K3Ta2As0.98P0.02Se11 (ML-estimated band gap E_g: 1.8 eV)
Mn2CoO3 (ML-estimated band gap E_g: 2.7 eV)